Estimates, from a fitted model

ML-estimated band gap [electron volts]
LiCa2H7Ru 2.9
Na2MnGeS4 2.7
TbMn2OF5 5.8
NaEuSbO4 2.6
Fm-3m Cs2RbScBr6 4.2
N0.05B0.95 1.7
ZnLi2SiS4 4.0
Ag0.8Na0.2AlO2 3.5
Zn5CoInO8 2.6
RbP3H2S1.8O7.2 5.7
Cs3GdCl6 5.8
I4/mcm BaCe2ZnO5 3.5
Fe0.99Rh0.01P2 0.32
Re0.05W0.95Se2 1.5
Na2Cu2Sb2Se5 1.2
Cu1.85Zn1.06Sn1.02Te0.4S3.67 1.4
Pr2Co2Se1.96Te0.04O3 1.4
Y1.75B0.25S3 2.6
Sr8.007Sn2.043Bi7.949Se23.6Te0.4 0.61
SmNO4 4.3
AsB3O6 5.5
BaHg4Te5 0.68
Nb2Se2O3 1.2
Cm Ag2HgSnSe3S 0.9
Cs0.1Rb0.9I 5.8
Rb2Hg3Se4 2.0
F-43m Cd0.56Hg0.44Se 0.63
Li2Mn0.37Cd0.63Ge3O8 3.6
C8Li8O5 3.8
EuIF 3.1
HfEu2Zn2Sc10O22 3.8
Pnma AgMgO4P 4.6